These calculated values have been blurred a little, so none is exact

Crystal  Symmetry  System  Theory  Remark  Result
hafnium oxide HfO2  Pca21  complex of a magnesium atom occupying a hafnium lattice site and a magnesium atom occupying a hafnium lattice site  approximate HSE06 hybrid DFT  Mg_Hf–Mg_Hf(-4) may not be converged  binding energy (positive if they attract) (Fermi level at the conduction band's bottom) -0.51 eV
zincblende GaAs  -  complex of a gallium-on-arsenic antisite and a magnesium atom occupying a gallium lattice site  approximate HSE06 hybrid DFT  -  binding energy (positive if they attract) (Ga_As(-1) + Mg_Ga(-1) → Ga_As–Mg_Ga(-2)) -0.17 eV
4H-SiC  -  complex of a boron atom occupying a carbon lattice site and a sulfur atom occupying a carbon lattice site  approximate HSE06 hybrid DFT  -  binding energy (positive if they attract) (B_C(-1) + S_C(0) → B_C–S_C(-1)) 0.32 eV